## RbCa2Sb3O10 (#123)
ML-r2SCAN results
hole effective mass mh*: 2.93 mₑ

## LaLiTe2(100) (#10)
ML-r2SCAN+rVV10 results
ionisation energy: 5.44 eV

## BaP2 (P21/c)
ML-r2SCAN+rVV10 results
predicted band gap: 0.76 eV

## BiSiO3 (#162), carbon-on-oxygen substitution, in the growth that favours it most
ML-r2SCAN+rVV10 with HSE06 band edges results
remark: further charges may be stable
formation energy ΔEf with the Fermi level at the center of the bandgap: 5.09 eV

## Sr3NiIn5 (#189)
ML-r2SCAN results
bulk modulus B: 42.3 GPa

## N15H18Cl2O (#5)
ML-r2SCAN+rVV10 results
hole effective mass mh*: 16.8 mₑ

## Cs2SnBi2 (#72), temperature: 300
ML-r2SCAN+rVV10 results
average LTC at 300 K excluding isotope scattering, from r2SCAN Boltzmann transport calculations: 0.49 W/(m K)

## Ta(110) on TeO2(100) (paratellurite structure)
ML-r2SCAN+rVV10 results
remark: this method failed a lab check
ideal work of separation (W_sep): 5.15 J/m2